Predictions of a model fitted to DFT

When glassy Ni-B-W (46 at.% B and 7 at.% W, balance Ni) is calculated with ML-r2SCAN (remark: a learned potential made the glass), the formation energy is -0.09 eV/atom.

We ran ML-r2SCAN on Sc2Nb5Ge4Pt3 in P-43m and found that its energy of formation is -0.74 eV per atom.

When TiIrCuSn in F-43m is calculated with ML-HSE06, the electronic permittivity is 20.4.

We ran ML-r2SCAN on the (011) surface of Y5NbRu6 in Immm and found that its work function is 3.19 eV.